Every entry in this file is a machine-learned estimate of what the listed functional would return, not a calculated or measured result. Some random noise has been added.

For the relaxed separation energy per unit area of a film of Fe(110) on Al-terminated γ-LiAlO2-type LiAlO₂(101) with an amount of S equivalent to 3/4 ML at the interface (remark: not checked against measurements), ML-predicted r2SCAN yields 0.01 J m⁻².
ML-predicted r2SCAN | Ti at an interstitial site where ErSi meets Si(110) (remark: an idealized interface) | bulk-to-interface segregation energy | -1.1 eV
Going by ML-predicted r2SCAN, the best-site segregation energy (interface minus semiconductor interior) for In occupying one Si site sitting between the CaSi (CrB type) film and the SiGe(001) surface (remark: an idealized interface) should be -0.8 eV.
For Sc at an interstitial site at the boundary between Ge(111) and a film of Er₅Si₃ (remark: an idealized interface), the ML-predicted r2SCAN segregation energy is -1.5 eV.
In ML-predicted HSE06, the incremental interstitial binding energy associated with an extra Zr atom between lattice sites attached to a vacancy decorated with three Mg on adjacent substitutional sites in Si (remark: all defects neutral) is 1.93 eV.
Next is one Sb atom in place of a host Si atom at the interface of Sc₅Si₃ (Mn5Si3 type) on SiGe(001) (remark: an idealized interface), where ML-predicted r2SCAN puts the segregation energy per atom (most stable interface position minus a position inside the semiconductor) at about -1.2 eV.
For a monovacancy with three P substituted in its first shell in diamond-cubic germanium with an extra S atom between lattice sites attached (remark: all defects neutral), the stepwise interstitial binding energy at the ML-predicted HSE06 level of theory is 2.10 eV.
Turning to a vacancy of Si next to Ag on Ge's site in zinc-blende SiGe (F-43m, an ordered alloy), the ML-predicted HSE06 binding energy (positive means attraction) for neutral defects amounts to about 1.73 eV.
With exchange and correlation described by ML-predicted HSE06, the association energy for neutral pair from neutral constituents (energy cost of separating the pair) for the silver–niobium complex (Ag_i–Nb_Ge) in zinc-blende Si0.5Ge0.5 (F-43m, long-range-ordered alloy) is 1.91 eV.
The short answer is that the ML-predicted HSE06 pairing energy (positive = bound) for neutral pair from neutral constituents for a N_{Ge}-Sc_{Si} pair in zincblende Si0.5Ge0.5 (compositionally ordered alloy) is 2.43 eV.
The ML-predicted HSE06 prediction for the binding energy (positive if they attract) (between neutral defects) of substitutional barium complexed with tantalum at an interstitial site in α-germanium is 2.3 eV.
In the case of a Cd–S defect pair (Cd_Sn–S_O) in α-SnO, the binding energy (positive if they attract) (between neutral defects) from ML-predicted HSE06 is 0.8 eV.
For the binding energy (positive if they attract) (between neutral defects) of a defect pair of sodium on a lattice site and strontium on a lattice site in Ge, ML-predicted HSE06 yields 2.5 eV.
Within ML-predicted HSE06, the interstitial detachment energy (cost of moving the added interstitial far from the cluster, all species neutral) for the dopant-decorated vacancy PV in Si after capturing one Ni atom in an interstitial position comes to 4.1 eV.
This section concerns the Ti–Cr complex (Ti_i–Cr_i) in HZO (Pc, no. 7, alloy in an ordered configuration), whose pairing energy (positive means attraction) for neutral pair from neutral constituents in ML-predicted HSE06 is 1.2 eV.
